Calculated results with some random noise added

compound & system & method & result \\
\hline
polar orthorhombic HfO2 & magnesium in place of one hafnium atom beside a F_O substitution & approximate HSE06 & transition level for -1/-3 relative to the VBM 5.84 eV \\
rock-salt MgO & aluminum at a magnesium site next to titanium on the magnesium site & approximate HSE06 & ε(+3/+2) − E_V 2.56 eV \\